- amorphous 40.8Nb2O5-32.4TiO2-14.1SiO2-12.7WO3 (mol%): ML-r2SCAN+rVV10 (remark: a learned potential made the glass) Young's modulus 67 GPa